Output of a DFT surrogate for materials that may not exist (not calculations)

Task: estimate the ML-r2SCAN+U result for SrCoF6 (C2/m).
Answer: elastic constant C$_{66}$ 24 GPa

Task: estimate the ML-r2SCAN result for Na4MgU3N8 (R-3m).
Answer: volume 14 Å³ per atom

Task: estimate the ML-r2SCAN result for B$_{14}$Cl$_{2}$Li$_{10}$O$_{25}$ (F23).
Answer: universal anisotropy index A^U 0.06

Task: estimate the ML-r2SCAN+U shifted to the HSE06 gap result for BaCoO$_{8}$V$_{2}$ (R-3).
Answer: optical birefringence at 589 nm 0.07